Estimates for ideal, clean interfaces

a film of cubic gold (110) on tetragonal tantalum dioxide (100) was studied in ML-predicted r2SCAN+rVV10, where its work of separation (WoS) equals 0.93 J m⁻².
Within ML-predicted r2SCAN+rVV10, a film of tetragonal CuAu (101) on cubic niobium nitride (100) is found to have a work of separation (WoS) of 1.89 J m⁻².
a film of tetragonal Nb₄N₅ (001) on cubic potassium bromide (110) was studied in ML-predicted r2SCAN+rVV10 (remark: this method failed a lab check: work of separation), where its work of separation (WoS) equals 0.6 J m⁻².
a film of tetragonal Mo₃B₂ (100) on tetragonal copper gallium telluride (110) was studied in ML-predicted r2SCAN+rVV10 (remark: this method failed a lab check: work of separation), where its work of separation (WoS) equals 2.47 J m⁻².
Within ML-predicted r2SCAN+rVV10, a film of tetragonal chromium dioxide (101) on rhombohedral RbLuSe₂ (101̄1) (remark: this method failed a lab check: work of separation) is found to have a work of separation (WoS) of 0.62 J m⁻².
a film of trigonal zirconium disulfide (0001) on monoclinic ditellurium pentoxide (101̄) was studied in ML-predicted r2SCAN+rVV10, where its work of separation (WoS) equals 0.24 J m⁻².
a film of cubic NdMg₂ (111) on cubic TbMg (110) was studied in ML-predicted r2SCAN+rVV10, where its work of separation (WoS) equals 1.55 J m⁻².
a film of orthorhombic strontium carbonate (001) on rhombohedral RbHoSe₂ (101̄4) was studied in ML-predicted r2SCAN+rVV10, where its work of separation (WoS) equals 0.51 J m⁻².
a film of cubic rhodium (100) on cubic diiridium phosphide (100) was studied in ML-predicted r2SCAN+rVV10, where its work of separation (WoS) equals 6.03 J m⁻².
a film of cubic YPt₂ (110) on cubic mercury polonide (110) was studied in ML-predicted r2SCAN+rVV10, where its work of separation (WoS) equals 2.14 J m⁻².
Within ML-predicted r2SCAN+rVV10, P4/mmm CoPt(101) on I4/mcm W5Si3(110) is found to have a work of separation (WoS) of 4.17 J m⁻².
a film of orthorhombic Nb₂B₃ (010) on hexagonal tungsten mononitride (101̄0) was studied in ML-predicted r2SCAN+rVV10, where its work of separation (WoS) equals 3.57 J m⁻².
Within ML-predicted r2SCAN+rVV10, a film of hexagonal SrAg₅ (0001) on cubic sodium (100) is found to have a work of separation (WoS) of 1.14 J m⁻².
Fm-3m HfO2(110) on I41/a CaZnF4(001) was studied in ML-predicted r2SCAN+rVV10, where its work of separation (WoS) equals 1.37 J m⁻².
Within ML-predicted r2SCAN+rVV10, a film of trigonal nickel ditelluride (0001) on hexagonal zinc sulfide (0001)A (remark: this method failed a lab check: work of separation) is found to have a work of separation (WoS) of 0.31 J m⁻².
Within ML-predicted r2SCAN+rVV10, a film of tetragonal tantalum arsenide (101) on rhombohedral NaRhO₂ (0001) (remark: this method failed a lab check: work of separation) is found to have a work of separation (WoS) of 1.07 J m⁻².
Within ML-predicted r2SCAN+rVV10, a film of cubic tantalum (110) on cubic cobalt monosilicide (110) is found to have a work of separation (WoS) of 4.16 J m⁻².
a film of cubic nickel disilicide (110) on orthorhombic zirconium disilicide (021) was studied in ML-predicted r2SCAN+rVV10, where its work of separation (WoS) equals 2.13 J m⁻².
a film of cubic thorium monotelluride (111) on cubic zinc aluminate (111) was studied in ML-predicted r2SCAN+rVV10 (remark: this method failed a lab check: work of separation), where its work of separation (WoS) equals 3.6 J m⁻².
a film of rhombohedral Sb₂TeSe₂ (0001) on monoclinic vanadium pentoxide (001) was studied in ML-predicted r2SCAN+rVV10, where its work of separation (WoS) equals 0.32 J m⁻².
Within ML-predicted r2SCAN+rVV10, P-3m1 BaMg2Bi2(0001) on R-3 ZnPtF6(12-32) is found to have a work of separation (WoS) of 2.57 J m⁻².
a film of tungsten (110) (Im3̄m) on trigonal BaMg₂Bi₂ (101̄1) was studied in ML-predicted r2SCAN+rVV10 (remark: this method failed a lab check: work of separation), where its work of separation (WoS) equals 1.6 J m⁻².
Within ML-predicted r2SCAN+rVV10, a film of tetragonal ruthenium dioxide (110) on hexagonal BaAgP (101̄0) (remark: this method failed a lab check: work of separation) is found to have a work of separation (WoS) of 1.21 J m⁻².
Within ML-predicted r2SCAN+rVV10, a film of trigonal lanthanum oxysulfide (0001) on cubic lithium iodide (111) is found to have a work of separation (WoS) of 0.95 J m⁻².
a film of orthorhombic SrNbO₃ (010) on rhombohedral Zr₃O (101̄1) was studied in ML-predicted r2SCAN+rVV10, where its work of separation (WoS) equals 2.45 J m⁻².
Within ML-predicted r2SCAN+rVV10, a film of orthorhombic tantalum(V) nitride (001) on rhombohedral MgAl₂Se₄ (0001) is found to have a work of separation (WoS) of 0.35 J m⁻².
P63/mmc Cd(10-10) on Pnma SrZrO3(010) was studied in ML-predicted r2SCAN+rVV10 (remark: this method failed a lab check: work of separation), where its work of separation (WoS) equals 0.8 J m⁻².
Y(0001) on W-ended W2B(001) (CuAl2 structure) was studied in ML-predicted r2SCAN+rVV10 (remark: this method has passed no lab check, and failed one on pairs that react), where its interfacial cleavage energy equals 3.62 J m⁻².
Within ML-predicted r2SCAN+rVV10, a film of rhombohedral LaCuO₃ (011̄2) on cubic scandium arsenide (100) is found to have a work of separation (WoS) of 4.5 J m⁻².
Within ML-predicted r2SCAN+rVV10, a film of rhombohedral PtCoO₂ (0001) on orthorhombic Cu₂SnTe₃ (010) is found to have a work of separation (WoS) of 3.01 J m⁻².